TiCd4N4 in P-1; ML-r²SCAN + spin-orbit coupling; r2SCAN gap with the coupling 0.68 eV
RhIBr2 in C2/m; ML-r²SCAN + spin-orbit coupling; r2SCAN gap with the coupling 1.13 eV
Cs2SrF4 in C2/m; ML-r²SCAN + spin-orbit coupling; r2SCAN gap with the coupling 6.46 eV
O3InAs4 in Pnma; ML-r²SCAN + spin-orbit coupling; r2SCAN gap with the coupling 0.38 eV
Bi3SCl7 in P3m1; ML-r²SCAN + spin-orbit coupling; r2SCAN gap with the coupling 2.22 eV
RhCrCs2Se4O16 in P2; ML-r²SCAN + spin-orbit coupling; r2SCAN gap with the coupling 1.96 eV
ScSrRbF6 in Imma; ML-r²SCAN + spin-orbit coupling; r2SCAN gap with the coupling 7.08 eV
ScSbSe3 in P21/m; ML-r²SCAN + spin-orbit coupling; r2SCAN gap with the coupling 0.68 eV
Pd3GaAm3Se6Br6O6 in P21; ML-r²SCAN + spin-orbit coupling; r2SCAN gap with the coupling 0.27 eV
C10H8CaF4O6 in C2/c; ML-r²SCAN + spin-orbit coupling; r2SCAN gap with the coupling 3.95 eV
LaInSe3 in C2/m; ML-r²SCAN + spin-orbit coupling; r2SCAN gap with the coupling 1.21 eV
La3SbO5Br2 in Pmmn; ML-r²SCAN + spin-orbit coupling; r2SCAN gap with the coupling 3.68 eV
C12H12AgAsO3S in P21; ML-r²SCAN + spin-orbit coupling; r2SCAN gap with the coupling 3.10 eV
V2CsSbO8 in C2/m; ML-r²SCAN + spin-orbit coupling; r2SCAN gap with the coupling 3.38 eV
Sr4Sn4P11 in P1; ML-r²SCAN + spin-orbit coupling; r2SCAN gap with the coupling 0.64 eV
NiInBa2F9 in Immm; ML-r²SCAN + spin-orbit coupling; r2SCAN gap with the coupling 3.96 eV
Sb3O4 in Pbam; ML-r²SCAN + spin-orbit coupling; r2SCAN gap with the coupling 1.25 eV
Ca3WO10Te2 in P21; ML-r²SCAN + spin-orbit coupling; r2SCAN gap with the coupling 3.82 eV
Bi2Te3 in Pccn; ML-r²SCAN + spin-orbit coupling; r2SCAN gap with the coupling 0.25 eV
AgYCaS3 in Cmcm; ML-r²SCAN + spin-orbit coupling; r2SCAN gap with the coupling 2.08 eV
KLiScBr5 in C2/c; ML-r²SCAN + spin-orbit coupling; r2SCAN gap with the coupling 3.28 eV
YNa(MoO4)2 in R-3; ML-r²SCAN + spin-orbit coupling; r2SCAN gap with the coupling 4.32 eV
C9H11Cd2NO13 in P-1; ML-r²SCAN + spin-orbit coupling; r2SCAN gap with the coupling 3.26 eV
Al2Y7P7SeO34 in P21/m; ML-r²SCAN + spin-orbit coupling; r2SCAN gap with the coupling 3.51 eV